Estimated by a model fitted to DFT

With ML-estimated r2SCAN+rVV10, we obtain for Pm-3m KTaO3(100) on Immm CsO(011) a work of separation (WoS) of 0.29 J/m².
With ML-estimated r2SCAN+rVV10, we obtain for TiRu(110) [Pm3̄m] deposited on Pt₂Ge(101̄1) [P6̄2m] a work of separation (WoS) of 4.21 J/m².
With ML-estimated r2SCAN+rVV10, we obtain for HoTl(110) [Pm3̄m] deposited on YPt₂(110) [Fd3̄m] a work of separation (WoS) of 3.12 J/m².
Calculations on HfMo₂(100) [Fd3̄m] deposited on Nb₃Pt(100) [Pm3̄n] with ML-estimated r2SCAN+rVV10 yield a work of separation (WoS) of 6.06 J/m².
Calculations on Fm-3m LaH2(111) on Pbam Ru5Si3(010) with ML-estimated r2SCAN+rVV10 yield a work of separation (WoS) of 2.6 J/m².
With ML-estimated r2SCAN+rVV10, we obtain for P63/mmc PtSn(10-10) on I-42d CuAlSe2(110) (remark: this method failed a lab check: work of separation) a work of separation (WoS) of 1.19 J/m².
With ML-estimated r2SCAN+rVV10, we obtain for Cu₃Au(111)/tungsten monoboride (110) (remark: this method has passed no lab check, and failed one on pairs that react) an interfacial cleavage energy of 2.94 J/m².
With ML-estimated r2SCAN+rVV10, we obtain for diplatinum silicide (101) [I4/mmm] deposited on gold(111) [Fm3̄m] a work of separation (WoS) of 2.33 J/m².
With ML-estimated r2SCAN+rVV10, we obtain for antimony selenide (100) [Pnma] deposited on zinc selenide (110) [F4̄3m] a work of separation (WoS) of 0.3 J/m².
With ML-estimated r2SCAN+rVV10, we obtain for diiron boride (001) [I4/mcm] deposited on LiPb(112̄0) [R3̄m] a work of separation (WoS) of 2.05 J/m².
Calculations on P6/mmm AlB2(0001) on Pn-3m Cu2O(111) with ML-estimated r2SCAN+rVV10 (remark: this method failed a lab check: work of separation) yield a work of separation (WoS) of 2.68 J/m².
Calculations on hafnium oxide (010) [Pbca] deposited on RuAl₂(101) [Fddd] with ML-estimated r2SCAN+rVV10 yield a work of separation (WoS) of 2.07 J/m².